Surrogate-model predictions

Task: estimate the surrogate r2SCAN+rVV10 result for ZnAs(001) [Pbca] on top of GaP(100) [F-43m].
Answer: work of separation (WoS) 1 J m⁻²

Q: What does surrogate r2SCAN+rVV10 give for CuAl2(101) [I4/mcm] on top of KLaO2(10-14) [R-3m] (remark: this method failed a lab check: work of separation)?
A: The work of separation (WoS) is 0.9 J m⁻².